Estimated by a model fitted to DFT

Calculations on the Al–Fe complex (Al$_\text{Ga}$–Fe$_\text{i}$) in InGaZnO$_4$ [P2/m] (ordered arrangement of the alloy atoms) with ML-predicted hybrid DFT (HSE06) yield a binding energy (Al$_\text{Ga}^{0}$ + Fe$_\text{i}^{0}$ → (Al$_\text{Ga}$-Fe$_\text{i}$)$^{0}$, positive if bound) of 0.03 eV.
With ML-predicted hybrid DFT (HSE06), we obtain for the Li–Ni complex (Li$_\text{i}$–Ni$_\text{i}$) in Si a binding energy (Fermi energy at mid-gap, positive if bound) of 0.08 eV.
With ML-hybrid DFT (HSE06), we obtain for the Zr–vacancy complex (Zr$_\text{La}$–Va$_\text{La}$) in rhombohedral LaAlO$_3$ a binding energy (Fermi energy at the valence band edge, positive if bound) of 0.17 eV.
Calculations on a pair made of substitutional vanadium on the Si site and interstitial Ni in 4H-SiC [P6$_3$mc] with ML-hybrid DFT (HSE06) yield a binding energy (vanadium$_\text{Si}^{0}$ + Ni$_\text{i}^{1+}$ → (vanadium$_\text{Si}$-Ni$_\text{i}$)$^{1+}$, positive if bound) of 0.92 eV.
Calculations on the Ga–Na complex (Ga$_\text{As}$–Na$_\text{i}$) in GaAs with estimated hybrid DFT (HSE06) yield a binding energy (Ga$_\text{As}^{0}$ + Na$_\text{i}^{1+}$ → (Ga$_\text{As}$-Na$_\text{i}$)$^{1+}$, positive if bound) of 0.27 eV.
Calculations on the In–Li complex (In$_\text{Hf}$–Li$_\text{i}$) in ferroelectric orthorhombic HfO$_2$ with surrogate hybrid DFT (HSE06) yield a binding energy (In$_\text{Hf}^{0}$ + Li$_\text{i}^{1+}$ → (In$_\text{Hf}$-Li$_\text{i}$)$^{1+}$, positive if bound) of 0.23 eV.
Calculations on As on In's site next to Ba on In's site in zinc-blende InP [F-43m] with ML-predicted hybrid DFT (HSE06) yield a binding energy (As$_\text{In}^{0}$ + Ba$_\text{In}^{1-}$ → (As$_\text{In}$-Ba$_\text{In}$)$^{1-}$, positive if bound) of 0.51 eV.
Calculations on the Cl–Sn complex (Cl$_\text{N}$–Sn$_\text{Ga}$) in GaN with estimated hybrid DFT (HSE06) yield a binding energy (Fermi energy at mid-gap, positive if bound) of -1.42 eV.
Calculations on the As–Na complex (As$_\text{O}$–Na$_\text{Ti}$) in anatase TiO$_2$ with ML-predicted hybrid DFT (HSE06) yield a binding energy (As$_\text{O}^{3+}$ + Na$_\text{Ti}^{3-}$ → (As$_\text{O}$-Na$_\text{Ti}$)$^{0}$, positive if bound) of 1.63 eV.
With ML-estimated hybrid DFT (HSE06), we obtain for Zn on Si's site next to interstitial Fe in alpha-quartz SiO2 [P3221] a binding energy (neutral pair from neutral constituents, positive if bound) of 5.76 eV.
With ML-estimated hybrid DFT (HSE06), we obtain for the C–Sc complex (C$_\text{O}$–Sc$_\text{Al}$) in corundum (Al$_2$O$_3$) a binding energy (Fermi energy at the conduction band edge, positive if bound) of 0.33 eV.
With estimated hybrid DFT (HSE06), we obtain for the As–Cl complex (As$_\text{Mg}$–Cl$_\text{O}$) in MgO a binding energy (neutral pair from neutral constituents, positive if bound) of 2.99 eV.
Calculations on the As–Te complex (As$_\text{Ge}$–Te$_\text{Ge}$) in Ge with ML-estimated hybrid DFT (HSE06) yield a binding energy (As$_\text{Ge}^{1+}$ + Te$_\text{Ge}^{2+}$ + e⁻ → (As$_\text{Ge}$-Te$_\text{Ge}$)$^{2+}$, positive if bound) of -0.25 eV.
With ML-hybrid DFT (HSE06), we obtain for the C–Zn complex (C$_\text{Zr}$–Zn$_\text{Hf}$) in HfZrO$_4$ [Pc] (ordered arrangement of the alloy atoms) a binding energy (Fermi energy at mid-gap, positive if bound) of 0.73 eV.
Calculations on F on O's site next to interstitial Na in monoclinic ZrO2 [P21/c] with ML-predicted hybrid DFT (HSE06) yield a binding energy (Fermi level at the host's own trapped hole's level, positive if bound) of -0.13 eV.
Calculations on the Be–Re complex (Be$_\text{Al}$–Re$_\text{Al}$) in AlN with ML-estimated hybrid DFT (HSE06) yield a binding energy (Fermi energy at the conduction band edge, positive if bound) of -0.35 eV.